Rough figures, taken from calculations and perturbed at random.

Q: What is the approximate r²SCAN+rVV10 with HSE06 band edges VBO (bottom layer − the top layer) for a vertical BiOCl/SnSb2Te4 heterostructure of monolayers (remark: this method failed a lab check: barrier for holes)? A: 2.91 eV.
This section concerns WSeTe on ZrSSe (remark: unreliable, as it has next to no gap; this method failed a lab check: barrier for holes), whose VBO (bottom layer − the top layer) in approximate r²SCAN+rVV10 with HSE06 band edges is -1.30 eV.
If you need the VBO (bottom layer − the top layer) for a vertical SnS/ZrS2 heterostructure of monolayers (remark: unreliable, as it has next to no gap; this method failed a lab check: barrier for holes), approximate r²SCAN+rVV10 with HSE06 band edges gives -1.63 eV.
Next is SnS2 on HfNCl (remark: this method failed a lab check: barrier for holes), where approximate r²SCAN+rVV10 with HSE06 band edges puts the VBO (bottom layer − the top layer) at -0.2 eV.
Density functional theory with approximate r²SCAN+rVV10 with HSE06 band edges puts the VBO (bottom layer − the top layer) for PtTe2 on HfSeS (remark: unreliable, as it has next to no gap; this method failed a lab check: barrier for holes) at about -1.44 eV.
Our approximate r²SCAN+rVV10 with HSE06 band edges estimate of the VBO (bottom layer − the top layer) for a vertical HfNI/HfNCl heterostructure of monolayers (remark: this method failed a lab check: barrier for holes) is -1.9 eV.
When a vertical GaS/W0.25Mo0.75Se2 heterostructure of monolayers (remark: this method failed a lab check: barrier for holes) is treated with approximate r²SCAN+rVV10 with HSE06 band edges, the VBO (bottom layer − the top layer) is about 1.6 eV.
Approximate r²SCAN+rVV10 with HSE06 band edges VBO (bottom layer − the top layer) for a vertical CaFI/In2Se3-oct heterostructure of monolayers (remark: this method failed a lab check: barrier for holes): about -0.20 eV.
With the approximate r²SCAN+rVV10 with HSE06 band edges functional, the VBO (bottom layer − the top layer) for a vertical InSe/HgI2 heterostructure of monolayers (remark: this method failed a lab check: barrier for holes) works out to about 0.1 eV.
We consider a vertical BiOCl/antimonene heterostructure of monolayers (remark: this method failed a lab check: barrier for holes), for which the approximate r²SCAN+rVV10 with HSE06 band edges VBO (bottom layer − the top layer) is about 3.50 eV.
